The (011) face of arsenic trifluoride in P-1, No. 2 was studied in ML-r²SCAN+rVV10, where its surface energy equals 0.2 J m⁻². CuNiO$_4$Pt in Imma, No. 74 was studied in ML-r²SCAN+U and HSE06, where its electronic dielectric constant equals 6.1. Within ML-r²SCAN with HSE06's shift, amorphous Ge$_{0.8}$Pb$_{0.2}$O$_{1.8}$ (remark: a learned potential made the glass; this method failed a lab check) is found to have an estimated Tauc-plot optical bandgap of 4.2 eV. Within ML-r²SCAN+rVV10 with HSE06 band edges, an InSe(0001) [P-6m2]/GaPO$_4$(0001) [P3$_1$21] junction is found to have a valence band discontinuity ΔE$_v$ (positive if higher in the film) of 2.5 eV. Hf4Si3AsTe4 in Pmm2 was studied in ML-r2SCAN, where its plasma energy ħω_p (r2SCAN) equals 3.5 eV. A native I interstitial (I$_{i}$) in CuC$_4$NH$_3$I in P-1, No. 2 was studied in ML-HSE06 (remark: further charges may be stable), where its (0/+1) donor level above the valence band equals 0.5 eV. amorphous Sb27Ba24Se49 was studied in ML-r²SCAN with HSE06's shift (remark: a learned potential made the glass; this method failed a lab check), where its estimated Tauc-plot optical bandgap equals 1.7 eV. The (111) face of Ga$_2$PbY in P4/mmm, No. 123 was studied in ML-r2SCAN, where its surface energy equals 0.6 J m⁻². Within ML-r²SCAN+rVV10, amorphous Al$_{0.78}$Hf$_{0.14}$La$_{0.08}$O$_x$N$_y$ (N/(N+O) = 0.68) (remark: a learned potential made the glass) is found to have a Young's modulus of elasticity of 179 GPa. A neutral vacancy on the Se sublattice (VSe) in Se$_4$Zr$_5$ in I4/m, No. 87 (Se-rich limit) was studied in ML-r2SCAN, where its E$_f$ equals 4.2 eV. A N-for-O substitution (NO) in BaNbO$_6$Sb in P-31c, No. 163 was studied in ML-DD-RSH-CAM (remark: further charges may be stable), where its acceptor ionization energy (-1/0) equals 3.5 eV. The (111) face of Ga$_3$Mg$_2$O in P4$_1$32, No. 213 was studied in ML-r2SCAN, where its E$_{vac}$ − E$_F$ equals 3.8 eV. Li3N-type sodium nitride was studied in ML-r2SCAN, where its plasma frequency equals 1.0 eV. Ge(111) contacted by NiSi$_2$ was studied in ML-r²SCAN with HSE06 band edges (remark: this method failed a lab check), where its barrier height Φ$_{Bn}$ equals 0.6 eV. Within ML-r2SCAN, the (110) face of GaNbP in Cmcm, No. 63 is found to have a surface energy of 1.4 J m⁻². The (001) face of SiSr$_2$Zn in Amm2, No. 38 was studied in ML-r2SCAN, where its E$_{vac}$ − E$_F$ equals 2.2 eV.